{"compound": "BiAgSe2", "space_group": "Pnma", "method": "ML-r2SCAN+rVV10", "hole mass [m_e]": 1.00}
{"compound": "Sr3PtGa4", "space_group": "P-62m", "method": "ML-DFT (r2SCAN)", "plasma frequency [eV]": 3.56}
{"compound": "Ge8H15N5O8", "space_group": "P-1", "method": "ML-hybrid DFT (HSE06)", "predicted band gap [eV]": 4.25}
{"compound": "MgZr6CoBi3", "space_group": "C2221", "method": "ML-r2SCAN+rVV10", "bulk modulus [GPa]": 99}
{"compound": "Gd4MgS2", "space_group": "Cmcm", "method": "ML-DFT (r2SCAN)", "plasma energy in r2SCAN [eV]": 2.17}
{"compound": "B7C2N7", "space_group": "Cm", "system": "(001) surface", "method": "ML-DFT (r2SCAN)", "ionization potential [eV]": 5.56}
{"compound": "a-Zn0.46Sn0.28Al0.2Ga0.06O1.41", "method": "ML-DFT (r2SCAN)", "remark": "a learned potential made the glass", "static dielectric constant": 12.8}
{"compound": "Si3N4(0001) (α-silicon nitride structure)–Pb(111) interface", "method": "ML-r2SCAN+rVV10 with HSE06 band edges", "electron barrier [eV]": 3.95}
{"compound": "La4Zr3O12", "space_group": "P1", "method": "ML-DFT (r2SCAN)", "static dielectric constant": 27.7}
{"compound": "a-Zn0.46Ge0.27Zr0.27O1.54", "method": "ML-r2SCAN with HSE06's shift", "remark": "a learned potential made the glass; this method failed a lab check", "predicted Tauc gap [eV]": 4.21}
{"compound": "(111) CoC4 surface", "space_group": "Pmmm", "method": "ML-RPBE", "adsorption energy of OOH by RPBE [eV]": 3.56}
{"compound": "RaGeSb2", "space_group": "P2_1/c", "method": "ML-r2SCAN+rVV10", "mean lattice thermal conductivity with one isotope of each element at 300 K by the Boltzmann equation in r2SCAN [W/(m K)]": 0.76}